* YPb2 contact on Si(111), with interfacial Sn: ML-DFT (r2SCAN) interfacial energy per unit area (γ_int) 0.32 J m-2
* YPd3 contact on c-BN(110): ML-DFT (r2SCAN) interfacial energy per unit area (γ_int) 3.38 J m-2
* ScPd on Ge(001): ML-DFT (r2SCAN) interfacial energy per unit area (γ_int) 0.18 J m-2
* VGe2 contact on c-BN(001): ML-DFT (r2SCAN) interfacial energy per unit area (γ_int) 4.08 J m-2
* Re contact on GaN(0001): ML-DFT (r2SCAN) interfacial energy per unit area (γ_int) 2.25 J m-2
* TiIr3 contact on GaAs(100): ML-DFT (r2SCAN) interfacial energy per unit area (γ_int) 0.85 J m-2
* IrTe2 contact on SiGe(100): ML-DFT (r2SCAN) interfacial energy per unit area (γ_int) 0.55 J m-2
* YB12 on ZnTe(001): ML-DFT (r2SCAN) interfacial energy per unit area (γ_int) 1.58 J m-2